Output of a DFT surrogate for real and hypothetical materials (not calculations).

When cubic Br (space group Fm-3m) (at a temperature of 300 K) is calculated with ML-r2SCAN meta-GGA, the isotopically pure lattice thermal conductivity is 0.9 W/(m K).
When a sulfur antisite on the silicon site in tetragonal S32 Si15 Sn1 (space group I-4) is calculated with ML-HSE06 hybrid DFT (remark: further charges may be stable), the transition level above valence band (+1/0) is 1.0 eV.
When the (201) surface plane of orthorhombic Al2 Au5 Si1 (space group Pbam) is calculated with ML-RPBE, the adsorption energy of H by RPBE is 0.1 eV.
When triclinic Cs3 Li1 O4 Sn1 (space group P-1) is calculated with ML-HSE06 hybrid DFT, the predicted band gap is 4.3 eV.
When the AlP(110)–AuPb3 interface is calculated with ML-r²SCAN with HSE06 band edges (remark: this method failed a lab check), the electron barrier is 0.9 eV.
We ran ML-r2SCAN meta-GGA on rhombohedral Al3 Mg1 Pd3 (space group R-3m) and found that its plasma frequency is 6.1 eV.
We ran ML-r²SCAN with HSE06's shift on amorphous In70B30 oxynitride with 17% N (remark: a learned potential made the glass; this method failed a lab check) and found that its predicted Tauc gap is 2.5 eV.
We ran ML-r²SCAN+rVV10 on a Cd(0001) coating on B-ended W2B(001) (CuAl2 structure) (remark: this method failed a lab check) and found that its work of separation is 1.6 J/m².
We ran ML-r²SCAN+rVV10 on a Ga(010) coating on CaF2(111) (fluorite structure) (remark: this method failed a lab check) and found that its work of separation is 0.3 J/m².
When a Sb(0001) coating on BaO-ended BaSnO3(001) (cubic perovskite structure) is calculated with ML-r²SCAN+rVV10 with HSE06 band edges, the electron barrier is 0.6 eV.
When amorphous Si84P16 oxynitride with 83% N is calculated with ML-r²SCAN+rVV10 (remark: a learned potential made the glass), the Young's modulus is 224 GPa.
When Pnnm OsAs2(010) on I-42d CuAlTe2(001), fit 2 is calculated with ML-r²SCAN+rVV10 with HSE06 band edges, the valence offset (film less substrate) is -0.4 eV.
We ran ML-DFT (PBEsol) on the (211) surface plane of tetragonal Bi1 Cl1 Se1 (space group P4/nmm) and found that its ionization potential is 6.2 eV.
We ran ML-r²SCAN+rVV10 on tetragonal Cd4 S1 Se2 Te1 (space group I-42m) and found that its hole mass is 0.7 m_e.
We ran ML-DFT (PBEsol) on TaNi4Ir (space group F-43m) and found that its shear modulus is 138 GPa.
When the PaAs2(001)/NaF(100) interface is calculated with ML-r²SCAN+rVV10 (remark: this method failed a lab check), the work of separation is 0.3 J/m².
When the (321) surface plane of cubic Re1 Zn1 (space group P2_13) is calculated with ML-r2SCAN meta-GGA, the surface energy is 2.0 J/m².
We ran ML-r²SCAN+rVV10 with HSE06 band edges on the KCl(100)/Sb2S3(100) heterojunction and found that its valence offset (film less substrate) is -1.8 eV.
When Se vacancy in La3YSe6 (space group P4/mbm) (in the growth that favours it most) is calculated with ML-r²SCAN+rVV10 with HSE06 band edges (remark: further charges may be stable), the formation energy with Fermi level in mid gap is -0.6 eV.
When tetragonal Ag1 Cu2 Ta1 Te4 (space group P-42m) is calculated with ML-r²SCAN+rVV10, the hole mass is 0.5 m_e.
We ran ML-r²SCAN+rVV10 on orthorhombic Br5 N1 O1 Ru1 Tl2 (space group Pnma) and found that its bulk modulus is 22 GPa.
We ran ML-r²SCAN with HSE06 band edges on In vacancy in Bi2In4S9 (space group P-3c1) (in the growth that favours it most) (remark: further charges may be stable) and found that its formation energy with Fermi level in mid gap is 1.2 eV.
We ran ML-DFT (PBEsol) on hexagonal Cu2 Ga1 (space group P-62m) and found that its resistivity at 300 K is 6 μΩ cm.
We ran ML-r2SCAN meta-GGA on the (20-3) surface plane of monoclinic Cu1 Ge6 P2 Ru3 (space group C2/m) and found that its work function is 4.7 eV.
We ran ML-r2SCAN meta-GGA on AlCo3Te6 (space group P-31m) and found that its shear modulus is 36 GPa.
We ran ML-HSE06 hybrid DFT on triclinic As5 B16 Ga4 Sb15 (space group P1) and found that its predicted band gap is 1.1 eV.
When a vacancy on the oxygen sublattice in rhombohedral C2 O6 Sr1 Zn1 (space group R-3) is calculated with ML-DD-RSH-CAM (remark: further charges may be stable), the transition level above valence band (0/-1) is 7.2 eV.
When cubic Ga27 N1 P26 (space group F-43m) is calculated with ML-r2SCAN meta-GGA, the electronic permittivity by r2SCAN is 9.
We ran ML-r2SCAN meta-GGA on monoclinic Ga3 Mg2 N6 Sc1 (space group C2/m) and found that its plasma frequency is 2.7 eV.
When tetragonal Fe1 Mg1 Zr2 (space group P4/mmm) is calculated with ML-r2SCAN meta-GGA, the bulk modulus is 80 GPa.
We ran ML-HSE06 hybrid DFT on monoclinic Cl6 V2 Zn1 (space group C2/m) and found that its predicted band gap is 3.8 eV.
We ran ML-r2SCAN meta-GGA on the (110) surface plane of orthorhombic Ge1 Pt2 Ti1 (space group Pmm2) and found that its work function is 4.6 eV.